| compound | symmetry | system | method | remark | result |
|---|---|---|---|---|---|
| Fe3Si deposited on Si(001) | - | - | ML-DFT (r2SCAN) | - | interface energy 2.33 J/m² |
| Li2CaH4 | Pbam, no. 55 | - | ML-DFT (r2SCAN) | - | bulk modulus 33.6 GPa |
| Zr3As | P42/n | (101) surface | ML-DFT (r2SCAN) | - | work function 3.48 eV |
| CsK2SeF | P2_1/m, no. 11 | - | ML-r2SCAN+rVV10 | - | formation energy -1.94 eV per atom |
| Rb2EuMgSb2 | P-4m2, no. 115 | - | ML-r2SCAN+rVV10 | - | formation energy -0.85 eV per atom |
| interface of KNb0.75Ta0.25O3 with CaSnO3, strained to GdScO3 (001) | - | - | an ML model of a dielectric-dependent hybrid with spin–orbit coupling | this method failed a lab check | electron barrier from the first layer into the second 1.14 eV |
| HfSi deposited on AlN(000-1) | - | - | ML-r2SCAN with HSE06 band edges | this method failed a lab check | electron barrier 2.23 eV |
| a-P0.8Ga0.2O2.3 deposited on 4H-SiC | - | - | ML-r2SCAN with hybrid band edges | a learned potential made the glass; this method failed a lab check | electron barrier 3.92 eV |
| V3B2 deposited on c-BN(110) | - | - | ML-r2SCAN with HSE06 band edges | this method failed a lab check | electron barrier 3.07 eV |
| La8Sn2TeAu2Se5 | P1 | (100) surface | ML-r2SCAN+rVV10 | - | work function 3.31 eV |
| CaMn3F8 | C222, no. 21 | evaluated at temperature T = 300 K | ML-r2SCAN+U | - | isotopically pure lattice thermal conductivity 2.76 W/(m K) |
| YAu | Pnma, no. 62 | (1 2 1) facet | ML-DFT (r2SCAN) | - | surface energy 1.12 J/m² |
| PbBa(BO3)2 | R-3, no. 148 | - | ML-DFT (r2SCAN) | - | hole mass 3.2 m_e |
| amorphous Ge27Se60Te13 | - | - | ML-r2SCAN+rVV10 | a learned potential made the glass | density 4.35 g/cm³ |
| Hf4GaC2Sb | P-6m2, no. 187 | - | ML-DFT (r2SCAN) | - | bulk modulus 150 GPa |
| DyV2Al4 | I4/mmm, no. 139 | (2 1 1) facet | ML-DFT (r2SCAN) | - | surface energy 1.79 J/m² |
| CdGa2SnO6 | R3 | - | ML-r2SCAN+U | - | electron effective mass 0.218 electron masses |
| PrTaO4 | I4_1/amd, no. 141 | (1 0 0) facet | ML-DFT (r2SCAN) | - | surface energy 0.69 J/m² |
| melt-quenched amorphous Ge57Sb17Se26 | - | - | ML-r2SCAN with HSE06's shift | a learned potential made the glass; this method failed a lab check | estimated Tauc gap 0.38 eV |
| Na2GeSeS4 | I-4, no. 82 | - | ML-DFT (r2SCAN) | - | shear modulus 9.5 GPa |
| YBeAlO4 | Pnma, no. 62 | evaluated at temperature T = 300 K | ML-DFT (r2SCAN) | - | isotopically pure lattice thermal conductivity 8.5 W/(m K) |
| melt-quenched amorphous Ge16S7Se60Si17 | - | - | ML-r2SCAN+D3 | a learned potential made the glass | formation energy -0.30 eV/atom |
| Sr3YTiO6 | R-3c, no. 167 | - | ML-r2SCANh | - | static dielectric constant 16.0 |
| Re(0001)/LaPO4(010) stack | - | - | ML-r2SCAN+rVV10 | this method failed a lab check | work of separation 0.79 J/m² |
| Ti4Mn4C7 | P-6, no. 174 | - | ML-DFT (LDA) | - | estimated band gap 0.00 eV |
| Ag2Te | Cmcm | (102) surface, from the bulk band edges | ML-DFT (r2SCAN) | - | ionization energy 5.05 eV |
| Ba3Te4P6 | P2_1/m, no. 11 | - | ML-DD-r2SCANH with spin-orbit coupling | - | estimated band gap 1.43 eV |
| Sc3InGe4O14 | Pnma, no. 62 | paired In-on-Ge and Ge-on-In antisites, charge: 0 | ML-DFT (r2SCAN) | - | energy to exchange two nearby atoms 2.21 eV |
| film of HfMo2(111) on PdTe2(0001) | - | - | ML-r2SCAN+rVV10 | this method failed a lab check | work of separation 3.13 J/m² |
| Cs3O2(O2) | P4/nmm | - | ML-DFT (r2SCAN) | - | electronic permittivity 3.28 |
| Ag2ZrV5Te8 | P-1, no. 2 | (1 0 0) facet | an ML model of the study of adsorption in HSE06+D4 (starting from r2SCAN+rVV10's structures) | - | adsorption energy of H by HSE06+D4 0.11 eV |
| Cu8AlGe2 | Immm | (123) surface | ML-DFT (r2SCAN) | - | adsorption energy of H by r2SCAN -0.30 eV |